# Approximate values from a learned model for known or invented materials (not first-principles results)

| Formula | Symmetry | Method | Elastic stiffness C11 [GPa] |
|---|---|---|---|
| Sc₂TeS₂ | R3m, rhombohedral | ML-r²SCAN+rVV10 | 103 |
| Dy₆Nb₁₂Sn₃Ir₈Rh₉ | Immm, orthorhombic | ML-r²SCAN | 282 |
| Y₅PdS₄ | C2/m, monoclinic | ML-r²SCAN | 141 |
| AgAlGeTe₄ | I4̄, tetragonal | ML-r²SCAN+rVV10 | 52 |
| Ag3MoO3N | Pmn21 | ML-r²SCAN | 92 |
| CaSrAl₂ | Pmc2₁, orthorhombic | ML-r²SCAN | 64 |
| Pr5Ru3Al2 | I213 | ML-r²SCAN | 119 |
| Ba3(BO3)2 | C2/m | ML-r²SCAN | 122 |
| Sr2Nb12Al7Ga3Au | Cmmm | ML-r²SCAN | 165 |
| Fe₃CoP₈O₁₆ | Cmcm, orthorhombic | ML-r²SCAN | 92 |
| RbScS₂ | P6₃/mmc, hexagonal | ML-r²SCAN+rVV10 | 102 |
| Li3Ca2BiO6 | P1 | ML-r²SCAN | 165 |
| Ba3Ag2Al | P4/mmm | ML-r²SCAN | 41 |
| Ra₂As₂O₇ | P1̄, triclinic | ML-r²SCAN | 83 |
| Ba₃Ni₂PdO₉ | P6₃/mmc, hexagonal | ML-r²SCAN+U | 187 |
| Sr₃B₂O₆ | I4/mmm, tetragonal | ML-r²SCAN | 193 |
| NiZnFe₂ | Cmcm, orthorhombic | ML-r²SCAN | 238 |
| FeIrCuZn | I4̄m2, tetragonal | ML-r²SCAN | 241 |
| Sc2ZrAl3 | P2/m | ML-r²SCAN | 145 |
| Li₅Mn₇Al₁₀Ru₃ | I4/mmm, tetragonal | ML-r²SCAN | 162 |
| Ag2GeO3 | Aem2 | ML-r²SCAN+U | 116 |
| Ca2In3Sn4 | C2/m | ML-r²SCAN | 66 |
| Ba₄P | Cm, monoclinic | ML-r²SCAN+rVV10 | 22 |
| V3Sc2 | C2/m | ML-r²SCAN | 135 |